None of the values below was calculated or measured; each is a machine-learned estimate of what the named method would yield. Some random noise has been added.

[ML-HSE06] The defect-defect binding energy for the Te_O substitutional defect directly beside a single Cr interstitial in fluorite CeO2 (remark: all defects neutral) is 0.3 eV.
The ML-r2SCAN prediction for the interfacial dopant segregation energy of the amorphous Sc0.8Y0.2O1.5/Si(001) heterointerface hosting B occupying one Si site (remark: an idealized interface; a learned potential made the glass) is about -0.8 eV.
Q: What is the ML-r2SCAN segregation energy (minimum dopant energy over interface sites minus its energy within the semiconductor) for interstitial Ti at the boundary between Si(110) and a film of WB (remark: an idealized interface)? A: -2.81 eV.
With exchange and correlation described by ML-r2SCAN, the impurity-modified work of separation for Nb(110) on FeB-type HfSi(210) with Zr at a coverage of 1.07 ML where the two meet (remark: not checked against measurements) is 3.1 J/m².
The ML-r2SCAN+rVV10 prediction for the work of separation (relaxed, with the impurity staying on whichever surface gives the lower energy) of the Pt(111)/Ni2B(101) (CuAl2 structure) stack with C impurities at 3.1e14 cm⁻² between the layers (remark: this method has passed no lab check, and failed one on pairs that react) is about 4.0 J/m².
We report the ML-r2SCAN+rVV10 relaxed interfacial work of separation for the interface between Ti(0001) and bismite-type Bi2O3(-101) containing B at a coverage of 1.07 ML (remark: this method failed a lab check: a work of adhesion's change between two substrates) as about 2.7 J/m².
The short answer is that the ML-HSE06 binding energy (neutral pair relative to its separate neutral parts, positive if bound) for a complex of the Sc_Si substitutional defect and the Ge monovacancy at nearest-neighbour separation in SiGe, ordered as zinc blende (the real alloy is random) is 2.7 eV.
With the ML-r2SCAN functional, the segregation energy for S substituting for Ge located at the Ge(001)/PdSi (MnP type) boundary (remark: an idealized interface) works out to about -2.60 eV.
The ML-r2SCAN+rVV10 relaxed work of separation (impurity left on the energetically preferred surface) for the interface between Bi(0001) and SiO2(110) (rutile structure) containing 11.9 atoms/nm² of S (remark: this method failed a lab check: a work of adhesion's change between two substrates) is 0.4 J/m².
The ML-HSE06 number for the neutral-pair binding energy (positive when the pair is more stable than its separate neutral parts) of the Zr_i defect in the first coordination shell of Ru on the Y sublattice in bixbyite Y2O3 is about 4.8 eV.
The ML-HSE06 data give the pair dissociation energy (energy needed to split the neutral pair into isolated neutral defects) for an interstitial S atom and one Ag atom in an interstitial position in adjacent positions in the MgO lattice as 4.5 eV.
For an interface between Pt2Ga3 (relaxed from COD 7221119) and Ge(001) containing the Te_Ge substitutional defect (remark: an idealized interface), the ML-r2SCAN interfacial segregation energy is -1.80 eV.
With exchange and correlation described by ML-r2SCAN+rVV10, the relaxed film-substrate work of separation for the CuZn(110)/TaN(001) (rock salt structure) boundary decorated with H at an areal density of 5.2 nm^-2 (remark: this method has passed no lab check, and failed one on pairs that react) is 1.9 J/m2.
The ML-r2SCAN+rVV10 result for the relaxed adhesion energy (work per area to split the interface, minimized over which surface keeps the impurity) of MoO2(100) (tugarinovite structure) coated with Pd(001), with C impurities at 8.5e14 cm⁻² at the boundary (remark: this method has passed no lab check, and failed one on pairs that react) is 0.8 J/m2.
The ML-r2SCAN result for the relaxed separation work of the CuAu(101)/WSi2(101) (molybdenum disilicide structure) boundary decorated with 12.0 S atoms per square nanometre (remark: not checked against measurements) is 0.5 J/m2.
For B at a site normally held by Zr and a single Zr interstitial side by side in ZrO2 (remark: all defects neutral), the pair binding energy expected from ML-HSE06 is about 6.69 eV.
For Ga occupying one Si site placed at the amorphous Ta0.8B0.2O2.3-on-Si3Ge(001) interface (remark: an idealized interface; a learned potential made the glass), the ML-r2SCAN segregation energy (final minus initial energy as the dopant leaves the semiconductor interior for the best interface site) is 0.1 eV.
